According to ML-r2SCAN+rVV10 with HSE06 band edges, trigonal La<sub>2</sub>O<sub>2</sub>Se(01-11) on top of layered antiperovskite Na<sub>4</sub>OI<sub>2</sub>(001) has a conduction-band edge of the film above that of the substrate of -0.20 eV.
According to ML-r2SCAN+rVV10 with HSE06 band edges, benitoite-type BaTiSi<sub>3</sub>O<sub>9</sub>(0001) on top of cubic Rb<sub>2</sub>SnCl<sub>6</sub>(100) has a conduction-band edge of the film above that of the substrate of 1.15 eV.
According to ML-r2SCAN+rVV10 with HSE06 band edges, Pnma TlAgTe(001) on P42/mnm TiO2(110) has a conduction-band edge of the film above that of the substrate of 0.27 eV.
According to ML-r2SCAN+rVV10 with HSE06 band edges, β-SiB<sub>3</sub>(010) on top of cubic BeSe(110), fit 2 has a conduction-band edge of the film above that of the substrate of -0.74 eV.
According to ML-r2SCAN+rVV10 with HSE06 band edges, β-BaCu<sub>4</sub>S<sub>3</sub>(010) on top of cubic Ge(111) has a conduction-band edge of the film above that of the substrate of -0.47 eV.
At the ML-r2SCAN+rVV10 with HSE06 band edges level, antifluorite Na<sub>2</sub>O(110) on top of tetragonal CuInS<sub>2</sub>(103) shows a conduction-band edge of the film above that of the substrate of 0.95 eV.
According to ML-r2SCAN+rVV10 with HSE06 band edges, cubic SrTiO<sub>3</sub>(100) on top of tetragonal Ba<sub>4</sub>As<sub>2</sub>O(001) has a conduction-band edge of the film above that of the substrate of -0.69 eV.
At the ML-r2SCAN+rVV10 with HSE06 band edges level, Fd-3m MgAl2O4(100) on Ia-3 Lu2O3(110) shows a conduction-band edge of the film above that of the substrate of 0.62 eV.
At the ML-r2SCAN+rVV10 with HSE06 band edges level, rhombohedral Bi<sub>2</sub>Te<sub>2</sub>Se(0001) on top of tetragonal InGaP<sub>2</sub>(001) [zincblende (100)] shows a conduction-band edge of the film above that of the substrate of -2.25 eV.
According to ML-r2SCAN+rVV10 with HSE06 band edges, cubic PbSe(110) on top of cubic BAs(110), fit 2 has a conduction-band edge of the film above that of the substrate of -1.62 eV.
According to ML-r2SCAN+rVV10 with HSE06 band edges, I-42d CuGaSe2(101) on Fd-3m Si(100) has a conduction-band edge of the film above that of the substrate of -0.08 eV.
At the ML-r2SCAN+rVV10 with HSE06 band edges level, monoclinic V<sub>2</sub>O<sub>5</sub>(001) on top of tetragonal SrHBr(001) shows a conduction-band edge of the film above that of the substrate of -3.95 eV.
At the ML-r2SCAN+rVV10 with HSE06 band edges level, trigonal Nd<sub>2</sub>O<sub>2</sub>Se(0001) on top of rhombohedral Al<sub>2</sub>O<sub>3</sub>(01-12) (remark: 4f levels left out) shows a conduction-band edge of the film above that of the substrate of -3.13 eV.
According to ML-r2SCAN+rVV10 with HSE06 band edges, orthorhombic Sb<sub>2</sub>S<sub>3</sub>(100) on top of orthorhombic ScAlN<sub>2</sub>(010) [wurtzite (10-10)] has a conduction-band edge of the film above that of the substrate of -1.81 eV.
At the ML-r2SCAN+rVV10 with HSE06 band edges level, PuBr3-type DyCl<sub>3</sub>(001) on top of tetragonal Bi<sub>2</sub>O<sub>2</sub>Se(101) (remark: 4f levels left out) shows a conduction-band edge of the film above that of the substrate of 0.22 eV.
According to ML-r2SCAN+rVV10 with HSE06 band edges, Pm-3m CsCl(110) on Pnma Na2S5(110) has a conduction-band edge of the film above that of the substrate of 1.84 eV.